Within ML-GGA-PBEsol, a (010)-oriented surface of orthorhombic N1 O2 Ta1 V2 in Amm2, #38 is found to have a work function of 4.05 eV.